Predictions of a model fitted to DFT for real and hypothetical materials:

ML-r²SCAN run on Zr2TaZn (Cmcm), (221) surface finished: surface energy = 1.89 J/m²
ML-r2SCAN+rVV10 with HSE06 band edges run on Li2O(110)–Os(0001) interface finished: electron barrier = 3.74 eV
ML-r²SCAN run on amorphous Ge28Se22Te50 (remark: a learned potential made the glass) finished: static dielectric constant = 18.7
ML-r2SCAN+rVV10 with HSE06 band edges run on Ga(010) on PbF2(111) (fluorite structure) finished: electron barrier = 2.12 eV
ML-r2SCAN+rVV10 run on monoclinic NiPtBi6 (C2/m, monoclinic) finished: predicted band gap = 0.00 eV
ML-r²SCAN run on trigonal Cs2MgCdP2 (P3m1, trigonal) finished: energy of formation = -0.56 eV per atom
ML-r²SCAN run on tetragonal ZnB2O4 (I-4, tetragonal), temperature: 300 finished: mean lattice thermal conductivity with one isotope of each element at 300 K by the Boltzmann equation in r2SCAN = 30.4 W/(m K)
ML-r²SCAN run on triclinic GeTe7Se8O32 (P1, triclinic) finished: shear modulus = 21.0 GPa
ML-r²SCAN run on orthorhombic BiWSbO6 (Pca21, orthorhombic) finished: bulk modulus = 57 GPa
ML-r2SCAN+rVV10 run on trigonal MgTi8S16 (P-3m1, trigonal) finished: plasma frequency = 2.13 eV
ML-r2SCAN+rVV10 run on amorphous Ti0.81Bi0.19O1.905 (remark: a learned potential made the glass) finished: formation energy = -2.99 eV/atom
ML-r²SCAN run on amorphous Ge54In7Te39 (remark: a learned potential made the glass) finished: static dielectric constant = 28.6
ML-r2SCAN+rVV10 run on rhombohedral NaAl2GeP3 (R3m, rhombohedral), (0001) slab finished: ionization potential = 2.06 eV
ML-r2SCAN on a learned potential's paths run on triclinic Zn3MgO4 (P1, triclinic), diffusion of interstitial oxygen, path: the easiest finished: migration barrier = 1.00 eV
an ML model of a dielectric-dependent hybrid with spin–orbit coupling run on AgNbO3/NaTaxNb1−xO3 (x = 0.75) heterojunction on a (001) PbZr0.25Ge0.75O3 substrate (remark: this method failed a lab check) finished: hole barrier from the first layer into the second = 1.06 eV
ML-r²SCAN run on triclinic K4Na3FeWO8 (P1, triclinic) finished: bulk modulus = 47.6 GPa